{"formula": "TlNaTe2", "sg": "I-42d", "xc": "ML-r²SCAN+rVV10", "mean lattice thermal conductivity with one isotope of each element at 300 K by the Boltzmann equation in r2SCAN [W/(m K)]": 0.45}
{"formula": "Sn2Na2RbBr7", "sg": "Imm2", "case": "300 K", "xc": "ML-r²SCAN+rVV10", "isotopically pure lattice thermal conductivity [W/(m K)]": 0.40}
{"formula": "AuHg6Ag2Al3S12", "sg": "Pmc2_1", "case": "temperature: 300", "xc": "ML-r²SCAN+rVV10", "mean lattice thermal conductivity with one isotope of each element at 300 K by the Boltzmann equation in r2SCAN [W/(m K)]": 0.323}
{"formula": "Cd2NiTe3", "sg": "Imm2", "xc": "ML-DFT-r2SCAN", "mean lattice thermal conductivity with one isotope of each element at 300 K by the Boltzmann equation in r2SCAN [W/(m K)]": 3.7}
{"formula": "Be4Zn3O7", "sg": "P2_1", "case": "300 K", "xc": "ML-DFT-r2SCAN", "isotopically pure lattice thermal conductivity [W/(m K)]": 22.9}
{"formula": "Bi2FeTl2Cs4Te10", "sg": "R-3m", "case": "temperature: 300", "xc": "ML-r²SCAN+rVV10", "mean lattice thermal conductivity with one isotope of each element at 300 K by the Boltzmann equation in r2SCAN [W/(m K)]": 0.43}
{"formula": "Tl2Si2O7", "sg": "C2/m", "case": "temperature: 300", "xc": "ML-DFT-r2SCAN", "mean lattice thermal conductivity with one isotope of each element at 300 K by the Boltzmann equation in r2SCAN [W/(m K)]": 4.4}
{"formula": "Mg2CaBaP2F2", "sg": "P4/nmm", "case": "300 K", "xc": "ML-DFT-r2SCAN", "isotopically pure lattice thermal conductivity [W/(m K)]": 4.1}
{"formula": "Sr3BAlO6", "sg": "P2_1/c", "case": "300 K", "xc": "ML-DFT-r2SCAN", "isotopically pure lattice thermal conductivity [W/(m K)]": 3.7}
{"formula": "NpRbH2Br8", "sg": "P-1", "case": "300 K", "xc": "ML-r²SCAN+rVV10", "isotopically pure lattice thermal conductivity [W/(m K)]": 0.39}
{"formula": "MnCoY2S6", "sg": "P2_1/c", "case": "300 K", "xc": "ML-r²SCAN+U", "isotopically pure lattice thermal conductivity [W/(m K)]": 2.51}
{"formula": "Zr3WN6", "sg": "Cmc21", "xc": "ML-DFT-r2SCAN", "mean lattice thermal conductivity with one isotope of each element at 300 K by the Boltzmann equation in r2SCAN [W/(m K)]": 6.9}
{"formula": "K3AsSe3", "sg": "P213", "case": "at 300 K", "xc": "ML-r²SCAN+rVV10", "isotopically pure lattice thermal conductivity [W/(m K)]": 0.39}
{"formula": "GaLaOSe2", "sg": "Pca2_1", "case": "300 K", "xc": "ML-DFT-r2SCAN", "isotopically pure lattice thermal conductivity [W/(m K)]": 4.0}
{"formula": "MnCaBaTe3", "sg": "Pnma", "case": "300 K", "xc": "ML-r²SCAN+rVV10", "isotopically pure lattice thermal conductivity [W/(m K)]": 1.11}
{"formula": "K3BP2", "sg": "C2/c", "case": "300 K", "xc": "ML-r²SCAN+rVV10", "isotopically pure lattice thermal conductivity [W/(m K)]": 0.97}
{"formula": "Ba4LaY3Te8Au4S4", "sg": "P1", "xc": "ML-r²SCAN+rVV10", "mean lattice thermal conductivity with one isotope of each element at 300 K by the Boltzmann equation in r2SCAN [W/(m K)]": 0.50}
{"formula": "Nb5As5S12", "sg": "Pna2_1", "case": "300 K", "xc": "ML-DFT-r2SCAN", "isotopically pure lattice thermal conductivity [W/(m K)]": 4.9}
{"formula": "In3Rb2KAs12", "sg": "Immm", "case": "300 K", "xc": "ML-r²SCAN+rVV10", "isotopically pure lattice thermal conductivity [W/(m K)]": 0.73}
{"formula": "Zn3CuO4", "sg": "P-1", "xc": "ML-DFT-r2SCAN", "mean lattice thermal conductivity with one isotope of each element at 300 K by the Boltzmann equation in r2SCAN [W/(m K)]": 15.9}
{"formula": "Sn4TeSe3", "sg": "Pm", "case": "300 K", "xc": "ML-r²SCAN+rVV10", "isotopically pure lattice thermal conductivity [W/(m K)]": 1.28}
{"formula": "ZnAgKSe2", "sg": "P2_1", "case": "temperature: 300", "xc": "ML-r²SCAN+rVV10", "mean lattice thermal conductivity with one isotope of each element at 300 K by the Boltzmann equation in r2SCAN [W/(m K)]": 0.53}
{"formula": "K2CuAsTe3", "sg": "C2/c", "case": "temperature: 300", "xc": "ML-r²SCAN+rVV10", "mean lattice thermal conductivity with one isotope of each element at 300 K by the Boltzmann equation in r2SCAN [W/(m K)]": 0.43}
{"formula": "TaAgTl2S4", "sg": "Fddd", "case": "300 K", "xc": "ML-r²SCAN+rVV10", "isotopically pure lattice thermal conductivity [W/(m K)]": 0.37}